ZnS(110) [F-43m]/AlAsO$_{4}$(0001) [P3$_{1}$21] by ML-r²SCAN+rVV10 (remark: this method failed a lab check) -> W$_{sep}$ 0.70 J/m^2
β-AlGaO$_{3}$/β-Ga$_{2}$O$_{3}$ grown on β-AlIn$_{0.25}$Ga$_{0.75}$O$_{3}$(010) by an ML model of a dielectric-dependent hybrid with spin–orbit coupling (remark: this method failed a lab check) -> CBM of β-Ga$_{2}$O$_{3}$ relative to β-AlGaO$_{3}$ -1.11 eV
Ru$_{2}$TiGa (space group Fm-3m, no. 225), (110) face by ML-DFT-r2SCAN -> electron work function 4.57 eV
ZrMgAg$_{4}$ (space group F-43m, no. 216), (210) face by ML-DFT-r2SCAN -> γ$_{surf}$ 1.23 J/m^2